Rough figures, taken from calculations and perturbed at random

{"formula": "monoclinic HfO2", "case": "Lu on Hf's site next to Y on Hf's site", "xc": "approximate HSE06", "0/-2 thermodynamic level below the CBM [eV]": 4.87}
{"formula": "bixbyite Y2O3", "case": "F on O's site next to Hf on Y's site", "xc": "approximate HSE06", "charge transition level (-1/-2) below the conduction band minimum [eV]": 0.36}
{"formula": "alpha-quartz SiO2", "sg": "P3221", "case": "Hf at a site normally held by Si in the first coordination shell of Al substituting for Si", "xc": "approximate HSE06", "remark": "the host may rearrange around Al_Si–Hf_Si(+1)", "+1/0 thermodynamic level below the CBM [eV]": 8.11}
{"formula": "beta-Si3N4", "sg": "P63/m", "case": "Mg occupying one Si site adjacent to the Al_Si substitutional defect", "xc": "approximate HSE06", "depth of the -1/-2 level below the CBM [eV]": 4.95}
{"formula": "4H-SiC", "case": "B_Si-F_i complex", "xc": "approximate HSE06", "remark": "B_Si–F_i can rearrange into a lower defect", "ε(0/-2) measured down from the conduction band edge [eV]": 1.34}